Surrogate-model predictions

{"formula": "rhombohedral BaSnF6 (10-10)/orthorhombic Y3TaO7 (010)", "xc": "ML-r2SCAN+rVV10", "work of separation [J/m²]": 1.21}
{"formula": "P-3m1 Co2AlSi2(11-20) on P6/mmm VB2(10-12)", "xc": "ML-r2SCAN+rVV10", "work of separation [J/m²]": 3.54}